AuGa4Ni2Y (space group Amm2)
functional: ML-r2SCAN
largest principal plasma frequency: 5.59 eV

LaZnIr3 (space group I4mm)
functional: ML-r2SCAN
largest principal plasma frequency: 2.71 eV

Pd6Te2Y (space group P4_2/mnm)
functional: ML-r2SCAN
largest principal plasma frequency: 3.61 eV

C2Ta3Ti (space group Pm)
functional: ML-r2SCAN
largest principal plasma frequency: 4.76 eV

Cu2RuSc6 (space group Immm)
functional: ML-r2SCAN
largest principal plasma frequency: 1.86 eV

YRu2Si2 (space group I4/mmm)
functional: ML-r2SCAN
largest principal plasma frequency: 5.57 eV

ClPd9Zn2 (space group P4/mmm)
functional: ML-r2SCAN
largest principal plasma frequency: 3.87 eV

Ba2Cu3Li4Rh (space group P-4m2)
functional: ML-r2SCAN
largest principal plasma frequency: 3.53 eV

Au7BaCa7Ni2 (space group P1)
functional: ML-r2SCAN
largest principal plasma frequency: 3.03 eV

CoNb5 (space group P4/mmm)
functional: ML-r2SCAN
largest principal plasma frequency: 6.40 eV

Cu8InPd2 (space group C2/m)
functional: ML-r2SCAN
largest principal plasma frequency: 7.13 eV

Ba2AlGe3 (space group Pmm2)
functional: ML-r2SCAN
largest principal plasma frequency: 4.66 eV

BLaRh (space group Imma)
functional: ML-r2SCAN
largest principal plasma frequency: 4.27 eV

Ca11Cu7Mg7NiSn8 (space group Pnma)
functional: ML-r2SCAN
largest principal plasma frequency: 2.70 eV

Ag3S6Tl2 (space group R3)
functional: ML-r2SCAN
largest principal plasma frequency: 2.25 eV

LaCaZn10 (space group Pmmm)
functional: ML-r2SCAN
largest principal plasma frequency: 5.61 eV